ordered SrIn0.2Ga0.8 (space group P4/mmm) by ML-r2SCAN → plasma frequency ωp 5.03 eV
strontium nickel silicide (Sr2Ni3Si2) (space group P21/c) by ML-r2SCAN → plasma frequency ωp 2.40 eV
MgPd14Pt intermetallic (space group P4/mmm) by ML-r2SCAN → plasma frequency ωp 4.95 eV
ytterbium rhenium boride (YbReB4) (space group Cmmm) by ML-r2SCAN → plasma frequency ωp 2.30 eV
Ca2CuIn (space group Cmcm) by ML-r2SCAN → plasma frequency ωp 3.74 eV
Mo2Pt (space group C2/m) by ML-r2SCAN → plasma frequency ωp 4.79 eV
La8OsZn2 intermetallic (space group C2/m) by ML-r2SCAN → plasma frequency ωp 2.22 eV
Ba3Ca12Al intermetallic (space group P4/mmm) by ML-r2SCAN → plasma frequency ωp 1.77 eV
La2Zn3PtIn2 intermetallic (space group P3m1) by ML-r2SCAN → plasma frequency ωp 3.41 eV
Ti5CoGa2 intermetallic (space group P-3m1) by ML-r2SCAN → plasma frequency ωp 2.05 eV
lanthanum nickel silicide (LaNi5Si) (space group P4/mmm) by ML-r2SCAN → plasma frequency ωp 3.35 eV
LaPdSn3 intermetallic (space group Cmmm) by ML-r2SCAN → plasma frequency ωp 3.64 eV